V₆W₅Mn (space group Immm) by ML-r2SCAN → predicted energy gap 0.00 eV
Mg₃WN₄ (space group Pmn2₁), Fe-for-Mg substitution, in the growth that favours it most by ML-r²SCAN with HSE06 band edges (remark: further charges may be stable) → formation energy with the Fermi level at midgap 1.23 eV
GaSb₀.₆₂₅As₀.₃₇₅/gallium antimonide heterojunction, coherently strained to (001)-oriented GaSb by ML-HSE06 with spin–orbit coupling (remark: this method failed a lab check) → hole barrier from GaAs₀.₃₇₅Sb₀.₆₂₅ into GaSb -0.04 eV
LaIrGa (space group P-62m), neutral vacant Ga site, Ga-rich by ML-r2SCAN → formation enthalpy 1.83 eV
HgAl₄As₄Se (space group Imm2) by ML-HSE06 → predicted energy gap 2.04 eV
Pt3Sn(111) on SrF2(110) (fluorite structure) by ML-r²SCAN+rVV10 with HSE06 band edges → n-type SBH 4.53 eV
amorphous Sn54Ge33Mg13 oxide by ML-r²SCAN with HSE06's shift (remark: a learned potential made the glass; this method failed a lab check) → predicted Tauc band gap 2.79 eV
Cmcm ScSi(111) on Cmce Ba2PdF6(100) by ML-r²SCAN+rVV10 with HSE06 band edges (remark: this method failed a lab check) → n-type SBH 1.00 eV
CsPdPu2S4 (space group Cmcm), (041) surface by ML-r2SCAN → surface energy 0.51 J m⁻²
monoclinic lithium orthotantalate (001) with a cuprite cuprous oxide (111) overlayer by ML-r²SCAN+rVV10 (remark: this method failed a lab check) → interfacial work of separation 1.34 J m⁻²
CuGaFS (space group P2₁/c), H interstitial defect by an ML model of the study of a defect (r²SCAN, against HSE06's band edges) (remark: further charges may be stable) → ΔH_f of the defect at E_F = E_VBM + E_g/2 in its most favorable growth limit 1.46 eV
CoZr₃N₄ (space group C2/m) by ML-r²SCAN, quasi-harmonic to first order → average linear CTE at room temperature (r2SCAN) 7.7 10⁻⁶/K
tetragonal pentamolybdenum trisilicide (101)/tetragonal AlGaAs₂(112) [zincblende (110)] by ML-r²SCAN+rVV10 with HSE06 band edges (remark: this method failed a lab check) → n-type SBH 0.81 eV
Tl₂PbMnCl₆ (space group R-3) by ML-r²SCAN+U+rVV10 → effective hole mass 1.71 m_0
film of Pt₃Pb on gallium arsenide (110) by ML-r2SCAN → interfacial energy σ -0.26 J m⁻²
Si–B glass (73 at.% Si and 27 at.% B, ρ = 2.196 g/cm³) by ML-r²SCAN+rVV10 (remark: a learned potential made the glass) → formation energy per atom (E_form) 0.33 eV/atom
amorphous Si82Co18 oxynitride with 36% N by ML-r²SCAN with HSE06's shift (remark: a learned potential made the glass; this method failed a lab check) → predicted Tauc band gap 4.14 eV
Al₂IrPt₃ (space group Pmm2) by ML-r2SCAN → predicted energy gap 0.00 eV
Si₀.₁₄As₀.₂Se₀.₆₆ glass by ML-r²SCAN+D3 (remark: a learned potential made the glass) → formation energy per atom (ΔE_f) -0.18 eV/atom
trigonal dititanium oxide (0001) with a fcc platinum(100) overlayer by ML-r²SCAN+rVV10 (remark: this method failed a lab check) → interfacial work of separation 6.61 J m⁻²
Sr₄Ru₂WO₁₂ (space group R-3), H interstitial defect by ML-HSE06 (remark: further charges may be stable) → (1+/0) thermodynamic transition level above the valence band edge 1.99 eV
VPd₆Ag(1 0 1) slab (space group P4/mmm) by ML-r2SCAN → r2SCAN-calculated adsorption energy E_ads for H₂O -0.66 eV
fcc silver(111)/cubic titanium cobalt antimonide (110) by ML-r²SCAN+rVV10 with HSE06 band edges (remark: this method failed a lab check) → n-type SBH 0.71 eV
LiTi4N5 (space group C2/m), (11-1) surface by ML-r2SCAN → workfunction 3.04 eV